Estimated by a model fitted to DFT

According to estimated r2SCAN+rVV10, the CuZn (110)/Y2Si2O7 (110) (thortveitite structure) interface (remark: this method failed a lab check: a work of adhesion's change between two substrates) has a work of separation of 0.85 J m-2.

According to estimated r2SCAN+rVV10, Cmcm ScGe(010) on Fd-3m TiW(111) [bcc (111)] has a work of separation of 3.21 J m-2.